Crystal; Space group; Case; Theory; Remark; Result
ZrTi4N6(131) slab; C2/m; -; ML-r2SCAN; -; surface energy per unit area 1.25 J m-2
amorphous Ti84Bi16 oxide; -; -; ML-r2SCAN with HSE06's shift; "a learned potential made the glass; this method failed a lab check"; predicted Tauc bandgap E_g 3.78 eV
IrCaGe(013) slab; Pnma; -; ML-r2SCAN; -; surface energy per unit area 1.14 J m-2
RbLuS2 (10-11) on BaSb2O6 (10-12); -; -; ML-r2SCAN+rVV10; this method failed a lab check; separation work 0.96 J m-2
CuNiGe2; Pmn21; -; ML-r2SCAN; -; predicted energy band gap 0.00 eV
NiAs2 on GaSb(110); -; -; ML-r2SCAN with HSE06 band edges; this method failed a lab check; Schottky barrier to the conduction band 0.41 eV
SnAg2S2O; R3m; -; ML-r2SCAN+rVV10; -; bulk elastic modulus 73 GPa
TiTeO3; Pbca; -; ML-r2SCAN+U; -; formation energy -2.21 eV atom⁻¹
a-Mo74Cu20Hf6; -; -; ML-r2SCAN; a learned potential made the glass; density (d) 10.16 g/cm³
SrGd2O4 (001) on Fe3O4 (100); -; -; ML-r2SCAN+rVV10; this method failed a lab check; separation work 1.75 J m-2
Pa2PbSe6(0001) slab; P-31m; -; ML-r2SCAN+rVV10; -; E_vac − E_VBM 5.67 eV
Zr3Ga4SiNi24; Pmmm; -; ML-r2SCAN; -; bulk elastic modulus 202 GPa
KN3H8; C2221; -; ML-r2SCAN+rVV10; without LO-TO splitting; highest-frequency Γ mode without LO–TO splitting 3602 cm-1
Fe2Ga6TmC6; P4/mbm; -; ML-r2SCAN, quasi-harmonic to first order; -; mean linear thermal expansion coefficient at 300 K from r2SCAN 7.8 ×10⁻⁶ K⁻¹
Li2V2Co6Ni3O23; Pbcn; -; ML-HSE06; -; predicted energy band gap 1.27 eV
crystalline Zr3TaN4/a-HfO2, with 4.5 interfacial O atoms per nm²; -; -; ML-r2SCAN; a learned potential made the glass; unrelaxed W_sep 5.01 J m-2
Li4CaB2O6; Pnnm; -; ML-HSE06, on the structure from r2SCAN; -; high-frequency dielectric constant (HSE06) 2.56
Pnma PtSi(011) on P21/c La2SiO5(010); -; -; ML-r2SCAN+rVV10; this method failed a lab check; separation work 1.25 J m-2
interface of ZnS0.25Se0.6875Te0.0625 with Zn0.3125Cd0.4375Mg0.25S (substrate: ZnS0.125Se0.875(001)); -; -; ML-HSE06+SOC; this method failed a lab check; VBO (ZnS0.25Se0.6875Te0.0625 relative to Zn0.3125Cd0.4375Mg0.25S) 0.93 eV
Al0.8125Ga0.1875As0.6875P0.3125/GaAs0.5625P0.4375 on GaAs(001); -; -; ML-HSE06+SOC; this method failed a lab check; VBO (Al0.8125Ga0.1875As0.6875P0.3125 relative to GaAs0.5625P0.4375) -0.45 eV
interface of InAlAs (In fraction 0.1875) with Al0.375Ga0.625As0.4375P0.5625 (substrate: GaAs(001)); -; -; ML-HSE06+SOC; this method failed a lab check; CBO (Al0.375Ga0.625As0.4375P0.5625 relative to In0.1875Al0.8125As) -0.01 eV
AlCo2Si2(10-10) slab; P-3m1; -; ML-r2SCAN; -; r²SCAN ΔE_ads(N) -0.36 eV
ScNbO4 (scandium niobate); P2/c; F_{O}; ML-r2SCAN with HSE06 band edges; further charges may be stable; (+/0) charge transition level above the VBM 4.20 eV
non-crystalline Si62Ga24As13Sb1; -; -; ML-r2SCAN+rVV10; a learned potential made the glass; density (d) 4.11 g/cm³